Estimated by a model fitted to DFT

crystal, symmetry, case, theory, result
monoclinic HfO2, -, N at an interstitial site next to the Se-on-O substitution, ML-HSE06, pair binding energy (Se_O(+4) + N_i(+2) → Se_O–N_i(+6)) -1.11 eV
rutile SnO2, -, Al_Sn-Cl_O complex, surrogate HSE06, binding energy associated with Al_Sn(0) + Cl_O(+1) → Al_Sn–Cl_O(+1) 0.98 eV
c-Si, -, vacancy of Si next to interstitial Co, estimated HSE06, "energy lowering upon pairing, v_Si(-1) + Co_i(+1) → v_Si–Co_i(0) 1.73 eV"
alpha-quartz GeO2, P3121, Br on O's site next to F on O's site, estimated HSE06, equilibrium binding energy at the conduction band's bottom 1.14 eV
α-quartz SiO2, -, "extra, interstitial Cu atom paired with an extra, interstitial Na atom", estimated HSE06, binding energy associated with Cu_i(+2) + Na_i(+1) → Cu_i–Na_i(+3) -1.44 eV
wurtzite ZnO, -, N interstitial and one Hf atom in place of a host Zn atom on neighbouring sites, ML-estimated HSE06, binding energy for E_F pinned at the valence band's top -1.12 eV
bulk 2H-WSe2, -, nearest-neighbour configuration of a single B atom replacing W and a single Ti atom replacing W, surrogate HSE06, binding energy (positive if they attract) (B_W(-1) + Ti_W(0) → B_W–Ti_W(-1)) 0.38 eV
CuAu-I ordered InGaAs2, P-4m2, "Mg_In-Sr_In complex, an ordered alloy", ML-predicted HSE06, neutral binding energy -0.02 eV
zinc-blende CdTe, F-43m, Be_Cd substitution paired with a V_Cd vacancy, estimated HSE06, binding energy (Fermi level at mid-gap) 0.02 eV
zircon (ZrSiO4), -, Al_Si-Fe_Si pair, ML-estimated HSE06, "energy lowering upon pairing, Al_Si(0) + Fe_Si(+1) → Al_Si–Fe_Si(+1) 0.4 eV"
wurtzite GaN, P63mc, single Li interstitial next to one Si atom in place of a host Ga atom, ML-estimated HSE06, binding energy of the neutral pair -0.5 eV
"Hf0.5Zr0.5O2 in hafnia's polar orthorhombic form, with Hf and Zr in alternate (001) planes", -, Y on Hf's site next to a vacancy of Zr, ML-predicted HSE06, neutral-state association energy 0.93 eV
α-Al2O3, -, nearest-neighbor pair of a Cu_i interstitial and a W atom occupying an Al site, ML-predicted HSE06, binding energy (attraction positive) for W_Al(+2) + Cu_i(+2) → W_Al–Cu_i(+4) -1.08 eV
zinc-blende GaAs, -, complex of manganese at a gallium site and a nitrogen atom occupying an arsenic site, ML-estimated HSE06, binding energy associated with Mn_Ga(0) + N_As(0) → Mn_Ga–N_As(0) 0.37 eV
β-Si3N4, P63/m, O_N-C_i pair, surrogate HSE06, fixed-charge binding energy (q = +1) 0.94 eV
m-ZrO2, -, complex of La occupying one Zr site and the Re-on-Zr substitution at nearest-neighbour separation, surrogate HSE06, binding energy (positive if they attract) (Fermi level at the conduction band's bottom) -0.08 eV
cubic Y2O3, "Ia-3, cubic", defect pair of O on the Y site and a vanadium interstitial defect, surrogate HSE06, pairing energy (> 0 is attractive) for (O_Y-vanadium_i) (q = +1) from O_Y (q = -1) + vanadium_i (q = +2) 2.89 eV
C-type Sc2O3, -, Te_O-Ni_i complex, ML-HSE06, binding energy (positive if they attract) (between neutral defects) 0.7 eV
β-Ga2O3, -, interstitial F next to interstitial Li, surrogate HSE06, charge-conserving binding energy for F_i(-1) + Li_i(+1) → F_i–Li_i(0) 0.9 eV
rhombohedral LaAlO3, -, Ca at a site normally held by Al with Sn occupying one La site as its nearest neighbour, surrogate HSE06, binding energy (positive if they attract) (Ca_Al(+1) + Sn_La(+1) → Ca_Al–Sn_La(+2)) 0.67 eV
cubic In2O3, -, substitutional molybdenum on the indium sublattice paired with phosphorus in place of one indium atom, ML-estimated HSE06, binding energy of the complex formed via Mo_In(+3) + P_In(+2) → Mo_In–P_In(+5) -1.03 eV
bulk 2H-MoS2, -, nearest-neighbor pair of interstitial Ni and Mg on the Mo site, ML-estimated HSE06, binding energy for Mg_Mo(-2) + Ni_i(0) → Mg_Mo–Ni_i(-2) 1.33 eV
4H-SiC, -, first-neighbour pair formed by a single F interstitial and an interstitial N atom, ML-predicted HSE06, binding energy at E_F = the conduction band's bottom 0.45 eV
hexagonal La2O3, P-3m1, Ge-on-La substitution in the first coordination shell of a single Br atom replacing O, ML-predicted HSE06, binding energy associated with Br_O(-1) + Ge_La(-3) → Br_O–Ge_La(-4) 1.12 eV